La6MgGa [I4/mmm], Mg and La on each other's sites, charge: 0 / ML-r2SCAN / close anti-site pair energy: 0.39 eV
orthorhombic MgNi3O4 [Pmn2_1, No. 31], Mg_Ni–Ni_Mg double antisite, charge: 0 / ML-r2SCAN / close anti-site pair energy: 0.04 eV
In2Ge2O7 [C2/m], Ge and In on each other's sites, charge: 0 / ML-r2SCAN / close anti-site pair energy: 2.57 eV
monoclinic BiC2InZr3 [P2/m, No. 10], Bi_Zr–Zr_Bi double antisite, charge: 0 / ML-r2SCAN / close anti-site pair energy: 4.60 eV